According to ML-r2SCAN meta-GGA, crystalline BiPtN₂ on amorphous HfO₂ (remark: a learned potential made the glass) has an unrelaxed work of separation of 1.3 J m-2.